# Estimates from a network trained on simulations for known or invented materials (not simulated directly)

| Formula | Symmetry | Functional | Poisson's coefficient ν |
|---|---|---|---|
| Ag2Au3Zn3 | Immm, orthorhombic | ML-DFT (r2SCAN) | 0.416 |